Rough figures, taken from calculations and perturbed at random.

With the approximate HSE06 + spin-orbit coupling functional, the valence band offset (AlP relative to GaAs0.3125P0.6875) for the AlP–GaAsP (P content 68.75%) heterointerface grown on AlP(001) works out to -0.85 eV.
Modelling KTa0.5Nb0.5O3/LaGaO3 on SrTiO3(001) with approximate dielectric-dependent hybrid + spin-orbit coupling, one finds that the valence band offset (KTa0.5Nb0.5O3 relative to LaGaO3) is 0.2 eV.
At the approximate HSE06 + spin-orbit coupling level, the valence band offset (ZnS0.9375Te0.0625 relative to ZnS0.5625Se0.4375) for the ZnSTe (Te content 6.25%)–ZnSSe (Se content 43.75%) heterointerface grown on Hg0.1875Zn0.8125S(001) is -0.17 eV.
The approximate HSE06 + spin-orbit coupling valence band offset (Si0.28125Ge0.71875 relative to Ge) for the SiGe (Ge content 71.875%)–Ge heterointerface grown on Ge(001) is 0.0 eV.
For a system consisting of the La0.5Y0.5ScO3–KTaO3 heterointerface grown on KTaO3(001), the approximate dielectric-dependent hybrid + spin-orbit coupling valence band offset (La0.5Y0.5ScO3 relative to KTaO3) is about -0.2 eV.
Turning to In0.4375Al0.5625As0.5P0.5/InP on In0.375Ga0.625As(001), the approximate HSE06 + spin-orbit coupling valence band offset (In0.4375Al0.5625As0.5P0.5 relative to InP) amounts to about -0.1 eV.
At the approximate HSE06 + spin-orbit coupling level, the valence band offset (GaAs0.9375Sb0.0625 relative to Cd0.3125Mg0.6875S) for GaAs0.9375Sb0.0625/Cd0.3125Mg0.6875S on Ge(110) is 2.16 eV.
Here the valence band offset (In0.25Ga0.75Sb relative to InAs0.3125Sb0.6875) for the InGaSb (In content 25%)–InAsSb (Sb content 68.75%) heterointerface grown on In0.3125Al0.6875Sb(001) (remark: a layer has next to no gap) is given by approximate HSE06 + spin-orbit coupling as about 0.1 eV.
Turning to the InAlN (In content 6.25%)–AlGaN (Al content 6.25%) heterointerface grown on GaN(0001) (remark: this method failed a lab check: barrier for holes), the approximate HSE06 + spin-orbit coupling valence band offset (In0.0625Al0.9375N relative to Al0.0625Ga0.9375N) amounts to about -0.65 eV.
In approximate HSE06 + spin-orbit coupling, the valence band offset (InAs relative to In0.4375Ga0.5625As0.3125Sb0.6875) associated with the InAs–In0.4375Ga0.5625As0.3125Sb0.6875 heterointerface grown on InAs(001) is -0.48 eV.
Applied to the GaP–In0.125Ga0.875As0.5P0.5 heterointerface grown on AlAs0.0625P0.9375(001), approximate HSE06 + spin-orbit coupling gives the valence band offset (GaP relative to In0.125Ga0.875As0.5P0.5) as -0.33 eV.
The approximate HSE06 + spin-orbit coupling prediction for the valence band offset (Si0.875Ge0.0625Sn0.0625 relative to Si0.59375Ge0.40625) of the Si0.875Ge0.0625Sn0.0625–SiGe (Ge content 40.625%) heterointerface grown on Ge(001) is about -0.23 eV.
Q: What is the approximate HSE06 + spin-orbit coupling valence band offset (InP relative to In0.6875Ga0.3125As0.5625P0.4375) for the InP–In0.6875Ga0.3125As0.5625P0.4375 heterointerface grown on InP(001)? A: about -0.17 eV.
For β-In0.25Ga1.75O3/β-Al1.5In0.5O3 on β-Ga2O3(−201) (remark: this method failed a lab check: barrier for holes), we find the approximate dielectric-dependent hybrid + spin-orbit coupling valence band offset (β-In0.25Ga1.75O3 relative to β-Al1.5In0.5O3) to be about 0.35 eV.
